Surrogate-model predictions for known or invented materials (not simulated directly):

## amorphous B81Si19 at 2.058 g/cm³
ML-r2SCAN+rVV10 results
remark: a learned potential made the glass
ΔE_form: 0.32 eV atom⁻¹

## ThNa10K2Ge2Te11 [P-1, no. 2]
ML-r2SCAN+rVV10 results
incompressibility: 20.5 GPa

## Cr2ZnSe2S2 [C2/m, no. 12]
ML-vdW-DF3-opt2 results
predicted band gap E_g: 0.37 eV

## melt-quenched amorphous Fe79Zr12Ni9
ML-DFT (r2SCAN) results
remark: a learned potential made the glass; the modulus is about 15% above a fully relaxed glass's
elastic modulus: 130 GPa

## amorphous Si40Ge6Se54
ML-DFT (r2SCAN) results
remark: a learned potential made the glass
ε_s: 8.1

## glassy 80.4HfO2·9.5Ta2O5·7.8ZrO2·2.2La2O3
ML-r2SCAN+rVV10 results
remark: a learned potential made the glass
elastic modulus: 137 GPa

## SnCa2S4 [I-4, no. 82], Sn_{i}
ML-r2SCAN+rVV10 with HSE06 band edges results
remark: further charges may be stable
donor level (0/+1) above E_v: 1.96 eV

## BaV2As2 [I4/mmm], (116) surface
ML-DFT (r2SCAN) results
work function: 3.19 eV

## glassy 79GeO2·13PbO·8SiO2
ML-DFT (r2SCAN) results
remark: a learned potential made the glass
ε_s: 7.46

## La2LiSbO6 [P2_1/c, no. 14]
ML-DFT (r2SCAN) results
remark: without LO-TO splitting
ω_max(Γ): 662 cm⁻¹

## CsRu2Br2 [I4/mmm]
ML-DFT (r2SCAN) results
modulus of rigidity (G): 15.9 GPa

## Zn4Ti3O10 [Pbca], (010) surface, from the bulk band edges
ML-DFT (r2SCAN) results
VBM depth below vacuum: 6.76 eV

## a-HfO2 with a Bi3Ru overlayer
ML-DFT (r2SCAN) results
remark: a learned potential made the glass
ideal work of separation with unrelaxed surfaces: 0.14 J m-2

## (12-30)-oriented Mo3RaTe3 surface [P6_3/m, no. 176]
ML-DFT (r2SCAN) results
oxygen adsorption energy calculated with the r²SCAN functional: -0.12 eV

## glassy Sn14Ge7Se79
ML-r2SCAN+rVV10 results
remark: a learned potential made the glass
ρ: 4.53 g/cm³

## Ta2SrLi2O7 [I4/mmm, no. 139]
ML-DFT (r2SCAN) results
formation enthalpy: -3.05 eV atom⁻¹